Machine-learning estimates, not calculations

formula  space group  system  method  remark  (-/2-) defect level above the top of the valence band [eV]
polar orthorhombic hafnium dioxide  Pca2_1, no. 29  Y on the Hf site next to W on the Hf site  surrogate HSE06 hybrid DFT  shallow levels aren't counted  4.97